Predictions of a model fitted to DFT (not simulated directly).

When Cs2TiOS2 (space group C2/m) is calculated with ML-r²SCAN+rVV10, the formation energy from the elements is -2.02 eV per atom.

We ran ML-r²SCAN on CoAg4 intermetallic (space group I4/m) and found that its formation energy from the elements is 0.21 eV per atom.

We ran ML-r²SCAN on Ti3Cr6Bi3S3O16 (space group P21/m) and found that its formation energy from the elements is -2.24 eV per atom.

When BaCaZn2O2Te2 (space group P3m1) is calculated with ML-r²SCAN, the formation energy from the elements is -1.83 eV per atom.

When YSc3Ag2 intermetallic (space group Pmc2_1) is calculated with ML-r²SCAN, the formation energy from the elements is -0.19 eV per atom.

We ran ML-r²SCAN on Y2CoCu intermetallic (space group Amm2) and found that its formation energy from the elements is -0.12 eV per atom.

When Ba2SrGe3F18 (space group P312) is calculated with ML-r²SCAN, the formation energy from the elements is -3.33 eV per atom.

We ran ML-r²SCAN on Zr4Ti2Al6Ir3Pt9 (space group P1) and found that its formation energy from the elements is -1.10 eV per atom.